ReNi2Te2Mo2Pd2 (P31m), (0001) surface | an ML model of the study of adsorption in HSE06+D4 (starting from r2SCAN's structures) | H₂O adsorption energy (HSE06+D4) -0.21 eV
hexagonal FeSb₂Y₆(112̄0) slab (P6̄2m, no. 189) | ML-RPBE | H adsorption energy (RPBE) -1.01 eV
ZrCu3 (I4/mmm), (112) surface | ML-RPBE | H adsorption energy (RPBE) -0.53 eV
orthorhombic As₂Be₃O₈(120) slab (Pccm, no. 49) | ML-r2SCAN | ΔE_N* (r2SCAN) 2.58 eV